Surrogate-model predictions

Bi2Al4O9(010) on a Mg2Si(110) substrate was studied in ML-predicted r2SCAN+rVV10, where its ideal work of separation equals 0.68 J m-2.
Within ML-predicted r2SCAN+rVV10, MoGe2(001) on an InAs(110) substrate (remark: this method failed a lab check: work of separation) is found to have an ideal work of separation of 1.94 J m-2.
InTe(111) on a LaB6(111) substrate was studied in ML-predicted r2SCAN+rVV10, where its ideal work of separation equals 0.82 J m-2.
TiRe(110) on a Ca2AsI(10-14) substrate was studied in ML-predicted r2SCAN+rVV10 (remark: this method failed a lab check: work of separation), where its ideal work of separation equals 1.86 J m-2.
Within ML-predicted r2SCAN+rVV10, R-3m PdCoO2(01-12) on Pm-3m Ti3AlN(100) is found to have an ideal work of separation of 3.36 J m-2.
Nb2B3(010) on a PbTe(110) substrate was studied in ML-predicted r2SCAN+rVV10 (remark: this method failed a lab check: work of separation), where its ideal work of separation equals 1.82 J m-2.
Within ML-predicted r2SCAN+rVV10, Y2BiO2(101) on a ScSe(100) substrate is found to have an ideal work of separation of 0.67 J m-2.
TiAl3(001) on a Mo2B(001) substrate was studied in ML-predicted r2SCAN+rVV10, where its ideal work of separation equals 5.07 J m-2.